At the ML-r2SCAN+U shifted to the HSE06 gap level, tetragonal CrHfNbO$_6$ (No. 102) shows an Abbe number (ν$_d$) of 24.
At the ML-r2SCAN+rVV10 shifted to the HSE06 gap level, tetragonal ordered Cs$_{0.875}$Rb$_{0.125}$MnTl$_2$Cl$_5$ (No. 140) shows an Abbe number (ν$_d$) of 23.
According to ML-r2SCAN+rVV10 shifted to the HSE06 gap, rhombohedral N$_9$H$_{10}$O$_2$ (No. 148) has an Abbe number (ν$_d$) of 28.
At the ML-r2SCAN shifted to the HSE06 gap level, tetragonal ordered Cs$_{0.25}$Rb$_{0.75}$SbCl$_2$F$_4$ (No. 84) shows an Abbe number (ν$_d$) of 49.
According to ML-r2SCAN+U shifted to the HSE06 gap, orthorhombic BaPr$_2$NiO$_5$ (No. 71) has an Abbe number (ν$_d$) of 31.
According to ML-r2SCAN shifted to the HSE06 gap, cubic Cs$_2$BeFe(CN)$_6$ (No. 225) has an Abbe number (ν$_d$) of 44.
At the ML-r2SCAN shifted to the HSE06 gap level, orthorhombic NaYTiO$_4$ (No. 62) shows an Abbe number (ν$_d$) of 35.
According to ML-r2SCAN shifted to the HSE06 gap, Mg2Cu5F14 (C2/c) has an Abbe number (ν$_d$) of 52.
At the ML-r2SCAN shifted to the HSE06 gap level, Tl2PbLa2O8 (R-3m) shows an Abbe number (ν$_d$) of 12.
According to ML-r2SCAN shifted to the HSE06 gap, MgZr(PO4)2 (C2/m) has an Abbe number (ν$_d$) of 52.
At the ML-r2SCAN+rVV10 shifted to the HSE06 gap level, C17H13ClN2O (P-1) shows an Abbe number (ν$_d$) of 14.
At the ML-r2SCAN+rVV10 shifted to the HSE06 gap level, monoclinic CsMg$_2$AlCdCl$_{10}$ (No. 12) shows an Abbe number (ν$_d$) of 47.
According to ML-r2SCAN shifted to the HSE06 gap, Sr2ZnGe3(PO4)6 (P1) has an Abbe number (ν$_d$) of 73.
According to ML-r2SCAN+rVV10 shifted to the HSE06 gap, triclinic (ClO$_2$F)$_2$·HF (No. 1) has an Abbe number (ν$_d$) of 33.
At the ML-r2SCAN shifted to the HSE06 gap level, monoclinic BaNa$_2$PdF$_6$ (No. 12) shows an Abbe number (ν$_d$) of 58.
According to ML-r2SCAN+U shifted to the HSE06 gap, orthorhombic RhOF (No. 74) has an Abbe number (ν$_d$) of 6.